Note: every value here is a machine-learned estimate of the named method's result; none was calculated or measured. Some random noise has been added.

Using ML-predicted DFT-HSE06, we find that the binding energy (positive if they attract) (between neutral defects) for a scandium–nitrogen defect pair (Sc_{i}–N_{i}) in zincblende carborundum is 3.2 eV.
For B on Ti's site next to interstitial Ag in tetragonal SrTiO3 (I4/mcm), ML-predicted DFT-HSE06 gives the binding energy of the complex (energy cost of separating the pair) for neutral pair from neutral constituents as 3.92 eV.
The short answer is that the ML-predicted DFT-HSE06 binding energy (positive if they attract) (between neutral defects) for C_Sb–F_i in GaSb is about 1.0 eV.
Applied to a complex of calcium-site gold and fluorine-site sulfur in cubic CaF2, ML-predicted DFT-HSE06 gives the binding energy of the complex (neutral defects, positive if bound) as 3.0 eV.
When a Cu atom occupying a Ga lattice site paired with an As atom occupying a P lattice site in gallium monophosphide is treated with ML-predicted DFT-HSE06, the pairing energy for neutral pair from neutral constituents (energy cost of separating the pair) is 0.3 eV.
For the Eb (energy cost of separating the pair) for neutral defects for Zr_{Ti}-Oᵢ in anatase TiO₂ (I4₁/amd, No. 141), the ML-predicted DFT-HSE06 value is 0.2 eV.
